Rough figures, taken from calculations and perturbed at random

- baddeleyite-type HfO2, complex of the Li interstitial and Sc replacing Hf (Li_i–Sc_Hf): approximate DFT-HSE06 pair binding energy (positive means attraction) for neutral defects 5.94 eV
- 4H-SiC, complex of the H interstitial and Al replacing Si (H_i–Al_Si): approximate DFT-HSE06 E(2-/0) - E_VBM 2.74 eV
- alpha-Al2O3 (R-3c), Ca on Al's site next to a vacancy of O: approximate DFT-HSE06 (remark: at or just beyond a band edge in HSE06) E(2-/-) - E_VBM 7.79 eV
- α-GaN, complex of Sn replacing Ga and Mn replacing Ga (Sn_Ga–Mn_Ga): approximate DFT-HSE06 E(+/2+) - E_VBM -0.07 eV
- BN (F-43m), Si migration by the interstitial mechanism, zinc-blende, charge 0: approximate DFT-r2SCAN (remark: At the highest saddle the closed shell isn't the lowest electronic state) barrier to long-range migration in three dimensions 6.57 eV
- monoclinic ZrO2 (#14), complex of N replacing O and La replacing Zr (N_O–La_Zr): approximate DFT-HSE06 E(0/+) - E_VBM 2 eV